Values estimated by a neural network for possibly hypothetical materials (not simulated directly).

When the InGaAs (87.5% In)/In$_{0.5625}$Al$_{0.125}$Ga$_{0.3125}$As$_{0.25}$Sb$_{0.75}$ heterojunction grown on In$_{0.49}$Ga$_{0.51}$As(110) is calculated with ML-HSE06+SOC (remark: this method failed a lab check), the electron barrier from the first layer into the second is 0.53 eV.
We ran ML-hybrid DFT (HSE06) on Ag5GaS4 in P21/m and found that its electronic permittivity is 7.31.
When Tl2Sb2US6 in C2/m is calculated with ML-r2SCAN+rVV10, the formation energy is -0.77 eV/atom.
When the In$_{0.75}$Al$_{0.25}$As$_{0.8125}$P$_{0.1875}$/ZnTe heterojunction grown on ZnTe(001) is calculated with ML-HSE06+SOC (remark: this method failed a lab check), the hole barrier from the first layer into the second is -0.02 eV.
When Mo$_{2}$Ru$_{9}$Al$_{3}$ in P$\bar{3}$m1 is calculated with ML-DFT (r2SCAN), the shear modulus is 129 GPa.
When a neutral S vacancy in Ag12Ir11AsS24 in P-3m1 (S-rich) is calculated with ML-DFT (r2SCAN), the formation energy is 2.27 eV.
We ran ML-DFT (r2SCAN) on 63ZrO$_{2}$-37BaO glass (mol%) (remark: a learned potential made the glass) and found that its static dielectric constant is 18.5.
We ran ML-r2SCAN+rVV10 with HSE06 band edges on a tetragonal MgF$_{2}$ (100)/rhombohedral Ba$_{2}$BiSbO$_{6}$ (11$\bar{2}$0) junction and found that its valence offset (film less substrate) is -4.41 eV.
We ran ML-DFT (r2SCAN) on Ca$_{10}$Ga$_{2}$CuAg$_{3}$Au$_{2}$ in C2 and found that its phonon-limited resistivity at 300 K is 66 μΩ cm.
We ran ML-r2SCAN with HSE06's shift on amorphous Nb51Te49 oxide (remark: a learned potential made the glass; this method failed a lab check) and found that its predicted Tauc gap is 3.67 eV.
We ran ML-DFT (r2SCAN) on a (010)-oriented Sr$_{2}$Mg$_{5}$Ga$_{3}$ surface in Cmc2$_{1}$ and found that its work function is 3.10 eV.
When the HfSr/a-Al$_{2}$O$_{3}$ interface is calculated with ML-DFT (r2SCAN) (remark: a learned potential made the glass), the unrelaxed work of separation is 2.47 J/m².
We ran ML-DFT (r2SCAN) on Ba$_{2}$La$_{3}$Ga$_{3}$Ag$_{2}$Pd$_{2}$ in Pm and found that its predicted band gap is 0.00 eV.
We ran ML-DFT (r2SCAN) on the (Ga_Tl + Tl_Ga) defect complex in Tl$_{3}$Ga in Pm$\bar{3}$m (charge: 0) and found that its energy to exchange two nearby atoms is 0.22 eV.
We ran ML-DFT (r2SCAN) on Y$_{2}$NF$_{3}$ in P$\bar{4}$m2 and found that its shear modulus is 59 GPa.
When Ge$_{36}$Si$_{8}$Sb$_{56}$ glass is calculated with ML-r2SCAN+D3 (remark: a learned potential made the glass), the formation energy is 0.00 eV/atom.
When 56.2Al$_{2}$O$_{3}$-25HfO$_{2}$-18.8SiO$_{2}$ glass (mol%) is calculated with ML-r2SCAN with HSE06's shift (remark: a learned potential made the glass; this method failed a lab check), the predicted Tauc gap is 6.03 eV.
When BaSr7As16O48 in Ima2 is calculated with ML-hybrid DFT (HSE06), the electronic permittivity is 3.07.
We ran an ML model of a dielectric-dependent hybrid+SOC on the LaGaO$_{3}$/NaSbO$_{3}$ heterojunction grown on K$_{0.5}$Ag$_{0.5}$NbO$_{3}$(001) (remark: this method failed a lab check) and found that its electron barrier from the first layer into the second is -3.26 eV.
We ran ML-r2SCAN+rVV10 on Ca$_{2}$BaBr$_{6}$ in R$\bar{3}$m and found that its predicted band gap is 4.94 eV.
We ran ML-DFT (r2SCAN) on the (011) surface of CeNbN2 in Pnma and found that its work function is 2.09 eV.
When Y2Au6Al in P-3m1 is calculated with ML-DFT (r2SCAN), the plasma frequency is 4.91 eV.
We ran ML-r2SCAN+rVV10 on Pd$_{3}$Au$_{3}$Te$_{8}$ in R$\bar{3}$m and found that its predicted band gap is 0.00 eV.
We ran ML-r2SCAN+rVV10 with HSE06 band edges on a rock-salt LiF (100)/orthorhombic CoAsS (010) junction and found that its valence offset (film less substrate) is -3.32 eV.